Using YVSe4? Its ML-estimated fundamental band gap is 1.15 eV.
Likewise, Hf0.94Ag0.06S2 possesses an ML-estimated energy gap of 2.1 electronvolts.
At 300 K, NiAl2HfSe6 has an ML-estimated band gap of 1.5 eV.
The ML-estimated bandgap of VCuBiO5 is close to 1.5 electron volts.